At the ML-r2SCAN+rVV10 level, amorphous Ge36In19Se45 (remark: a learned potential made the glass) shows a formation energy of -0.23 eV/atom.

At the ML-DFT-r2SCAN level, a-B17Fe64Ni19 (remark: a learned potential made the glass) shows a formation energy of 0.02 eV/atom.

At the ML-r2SCAN+rVV10 level, melt-quenched amorphous SiAlOxNy (Si:Al = 95:5, O:N = 69:31) (remark: a learned potential made the glass) shows a formation energy of -2.28 eV/atom.

At the ML-r2SCAN+rVV10 level, melt-quenched amorphous Ga26Si28Te46 (remark: a learned potential made the glass) shows a formation energy of -0.11 eV/atom.

According to ML-r2SCAN+rVV10, amorphous La79Al17Zr4 oxide (remark: a learned potential made the glass) has a formation energy of -3.62 eV/atom.

At the ML-r2SCAN+rVV10 level, melt-quenched amorphous Zr0.61La0.2Si0.19O1.9 (remark: a learned potential made the glass) shows a formation energy of -3.57 eV/atom.

At the ML-r2SCAN+rVV10 level, melt-quenched amorphous Ag4Ge31Se43Te22 (remark: a learned potential made the glass) shows a formation energy of -0.08 eV/atom.

According to ML-r2SCAN+rVV10, amorphous Mg40Zn24Ga22Al14 oxide (remark: a learned potential made the glass) has a formation energy of -2.42 eV/atom.